Output of a DFT surrogate for materials that may not exist (not calculations)

formula  symmetry  case  functional  remark  result
I4/mcm CuAl2(211) on R-3c Ga2O3(01-12)  -  -  ML-r2SCAN+rVV10 with HSE06 band edges  this method failed a lab check  electron injection barrier 0.46 eV
BeNiO2  Pna21, orthorhombic  -  ML-r²SCAN  -  static relative permittivity 8.5
amorphous Zn60Fe25In10Si5 oxide  -  -  ML-r2SCAN+rVV10  a learned potential made the glass  density 5.45 g/cc
GaIn2Mn5  Immm, orthorhombic  (011) facet  ML-r²SCAN  -  WF 4.12 eV
Ge(110)/TiB2 interface  -  -  ML-r²SCAN  -  interfacial energy 2.10 J/m²
Mo3NiO10Sb  C222, orthorhombic  vanadium incorporated on the Mo sublattice, in the growth that favours it most  ML-r2SCAN with HSE06 band edges  further charges may be stable  defect formation energy at mid-gap 0.61 eV
monolayer BiOI on 1T-TaSe2  -  -  ML-r2SCAN+rVV10 with HSE06 band edges  this method failed a lab check  electron injection barrier 0.20 eV
Ge2IYb  Immm, orthorhombic  -  ML-r²SCAN  -  plasma frequency ωp 2.32 eV
Ge/In0.0625Al0.9375As0.1875P0.8125 on GaAs(001)  -  -  ML-HSE06+SOC  this method failed a lab check  conduction-band edge of In0.0625Al0.9375As0.1875P0.8125 above that of Ge -0.29 eV
AlN2Y  P3121, trigonal  (10-11) facet, from the bulk band edges  ML-HSE06  -  ionization potential (IP) 4.70 eV
GdFeO3-type O3RuSr  -  (010) facet  ML-RPBE  -  DFT (RPBE) adsorption energy for H* -0.76 eV
β-Ga2O3/β-Al1.5In0.5O3 on β-Sc0.5In0.5GaO3(010)  -  -  an ML model of a dielectric-dependent hybrid+SOC  this method failed a lab check  valence-band edge of β-Ga2O3 above that of β-Al1.5In0.5O3 0.27 eV
stack with a mixed oxide of beryllium (75%) and lutetium (25%) between amorphous SiO2 and amorphous HfO2  -  -  ML-r²SCAN  a learned potential made the glass; this method failed a lab check; the HfO2 is largely crystalline  Vt shift -0.034 V
Ge32PtSi31  P-43m, cubic  Ge diffusion via vacancies, path: the easiest  ML-r2SCAN on a learned potential's paths  -  diffusion energy barrier 1.00 eV
Cu2SnSiSe4  P3121  -  ML-r2SCANh  -  static relative permittivity 24.9
Bi3Ta2S4  R-3m  (0001) surface  ML-vdW-DF3-opt2  -  WF 4.29 eV